Calculated results with some random noise added

{"compound": "monoclinic HfO2", "system": "nearest-neighbour pair of the La_Hf substitutional defect and the O vacancy", "method": "approximate HSE06", "thermodynamic +1/0 level above the valence band [eV]": 3.84}
{"compound": "Al2O3", "space_group": "C2/m", "system": "S_O-V_O pair, q = 0, θ-phase", "method": "approximate r2SCAN", "remark": "At the highest saddle the closed shell isn't the lowest electronic state", "migration barrier (along [0 1 0]) [eV]": 4.5}
{"compound": "SiC", "space_group": "P63mc", "system": "Mg_int^+2, 4H", "method": "approximate HSE06", "activation energy for migration (within the (0 0 1) plane) [eV]": 2.43}
{"compound": "β-Ga2O3", "system": "nearest-neighbor pair of Ti in place of one Ga atom and C on the O site", "method": "approximate HSE06", "transition level above valence band (+1/-1) [eV]": 3.66}
{"compound": "wurtzite GaN", "space_group": "P63mc", "system": "first-neighbour pair formed by one Li atom in place of a host Ga atom and the As_N substitutional defect", "method": "approximate HSE06", "remark": "As_N–Li_Ga can rearrange into a lower defect", "E(-1/-2) − E_VBM [eV]": 1.92}
{"compound": "β-Si3N4", "system": "Mg at a Si site paired with substitutional Ti on the Si sublattice", "method": "approximate HSE06", "fixed-charge binding energy (q = -1) [eV]": 0.18}